compound & symmetry & functional & remark & result \\
\hline
Na(110) on TaB(101) (CrB structure) & - & ML-r2SCAN+rVV10 & this method failed a lab check & ideal work of separation 1.3 J/m2 \\
Ga$_2$ZnGeN$_4$ & Pmc2$_1$ & ML-r2SCAN meta-GGA & - & lattice contribution to the thermal conductivity at 300 K (directional average, single isotope per element, r2SCAN + BTE) 100 W/m·K \\
SiGe(110) with a HfGe overlayer & - & ML-r2SCAN with HSE06 band edges & this method failed a lab check & n-type Schottky barrier height 0.6 eV \\
V$_2$GaC(0001) [P6$_3$/mmc]/ZnGa$_2$O$_4$(100) [Fd-3m] contact & - & ML-r2SCAN+rVV10 with HSE06 band edges & this method failed a lab check & n-type Schottky barrier height 0.5 eV \\